Estimates, from a fitted model

compound | ML-estimated Debye temperature [K]
SrAl0.94Sn0.06Ge 250
Na2CaTiI2O9 350
YAl4As12 (Im-3) 320
Pt2Cr 340
YbSnCr 220
Mg2SiW5B2 (P4/mbm, no. 127) 390
K2Sr3P3 250
Ni0.05Pd0.95Sb4 210
H3Mo2NaO10Zn2 360
LuNi0.544Pd0.136P3.13 (Cmmm, no. 65) 410
Nb2Se3Br4 160
As2CaCu2 (I4/mmm, no. 139) 280
HoFePO0.87Cl0.13 360
BaGe2Pt2 210
FeIn2Ce6 170
Ta5Al3 320
Tb2Eu9Al4P12Pd22 230
Al2Mo3Ti 420
Sn3S7 230
Eu2Pt2Ge 190
BaCu1.7856Ru0.0744P2 300
Sr5In4Bi5 150
MoIr2Si2 300
CaAg2GeSe4 170